Machine-learning estimates, not calculations

With ML-estimated HSE06, we obtain for Li occupying one Al site and a single Si atom replacing Al side by side in α-Al2O3 (remark: shallow levels aren't counted) a location of ε(+1/0) above the valence band edge of 0.88 eV.